Machine-learning estimates, not calculations

- monoclinic HfO2, sodium substituting for hafnium adjacent to nitrogen substituting for oxygen: ML-DFT-HSE06 binding energy (positive if they attract) (N_O(+3) + Na_Hf(-1) → N_O–Na_Hf(+2)) 3.55 eV
- Si, interstitial sodium adjacent to a single vacancy: ML-estimated DFT-HSE06 (remark: shallow levels aren't counted) transition level above valence band (-1/-2) 1 eV
- β-Ga2O3, fluorine substituting for oxygen adjacent to arsenic substituting for oxygen: estimated DFT-HSE06 (remark: shallow levels aren't counted) transition level above valence band (+1/0) 2.15 eV
- 4H-CSi, scandium substituting for silicon adjacent to oxygen substituting for carbon: surrogate DFT-HSE06 binding energy (positive if they attract) (O_C(+1) + Sc_Si(-1) → O_C–Sc_Si(0)) 2 eV
- α-Al2O3, interstitial manganese adjacent to fluorine substituting for oxygen: ML-DFT-HSE06 (remark: shallow levels aren't counted) transition level above valence band (+4/+3) 1.31 eV
- beta-N4Si3, interstitial manganese adjacent to phosphorus substituting for silicon: ML-estimated DFT-HSE06 binding energy (positive if they attract) (P_Si(+1) + Mn_i(0) → P_Si–Mn_i(+1)) 0.59 eV
- monoclinic ZrO2 in P21/c, W on Zr's site next to interstitial H: ML-predicted DFT-HSE06 binding energy (positive if they attract) (between neutral defects) 1.61 eV
- diamond-cubic C, antimony–vacancy pair moving on the carbon sublattice, q=0: surrogate DFT-r2SCAN migration barrier 10.21 eV